Estimated by a model fitted to DFT

orthorhombic Ru2Si(100) grown on hexagonal rhenium(0001) / estimated r²SCAN+rVV10 / ideal work of separation: 5.07 J m⁻²
cubic lanthanum tristannide (100) grown on cubic lanthanum(100) / estimated r²SCAN+rVV10 / ideal work of separation: 2.33 J m⁻²
rhombohedral molybdenum diboride (01-12) grown on cubic ThRh3(111) / estimated r²SCAN+rVV10 / ideal work of separation: 3.97 J m⁻²
tetragonal titanium trialuminide (101) grown on trigonal silver subfluoride (10-10) / estimated r²SCAN+rVV10 / ideal work of separation: 2.99 J m⁻²
P63/mmc MnBi(10-10) on I-42m Cu2ZnSiTe4(103) / estimated r²SCAN+rVV10 (remark: this method failed a lab check: work of separation) / ideal work of separation: 0.81 J m⁻²
hexagonal titanium(0001) grown on cubic FeNi3(110) / estimated r²SCAN+rVV10 / ideal work of separation: 5.42 J m⁻²
tetragonal BaNb4O6(001) grown on rhombohedral B13C2(01-15) / estimated r²SCAN+rVV10 / ideal work of separation: 1.46 J m⁻²
monoclinic tantalum triselenide (001) grown on tetragonal pentaniobium trisilicide (100) / estimated r²SCAN+rVV10 / ideal work of separation: 2.37 J m⁻²
Im-3m Mo(110) on P42/mnm MgF2(101) / estimated r²SCAN+rVV10 (remark: this method failed a lab check: work of separation) / ideal work of separation: 0.81 J m⁻²
silver(111) on WC-terminated ditungsten carbide (110) (ζ-Fe2N structure) / estimated r²SCAN+rVV10 (remark: this method has passed no lab check, and failed one on pairs that react) / ideal work of separation: 2.34 J m⁻²
hexagonal titanium(10-11) grown on cubic praseodymium hexaboride (111) / estimated r²SCAN+rVV10 / ideal work of separation: 3.9 J m⁻²
P6/mmm HfB2(10-11) on Fm-3m YB12(111) / estimated r²SCAN+rVV10 / ideal work of separation: 4.72 J m⁻²
cubic aluminum arsenide (110) grown on cubic SiGe(110) / estimated r²SCAN+rVV10 / ideal work of separation: 2.41 J m⁻²
tetragonal zinc silicon arsenide (110) grown on rhombohedral sodium lutetium sulfide (10-14) / estimated r²SCAN+rVV10 / ideal work of separation: 0.53 J m⁻²
rhombohedral RbDyO2(10-11) grown on trigonal tin diselenide (0001) / estimated r²SCAN+rVV10 / ideal work of separation: 0.4 J m⁻²
P213 FeSi(100) on I-42m Cu2CdSiTe4(001) / estimated r²SCAN+rVV10 / ideal work of separation: 1.79 J m⁻²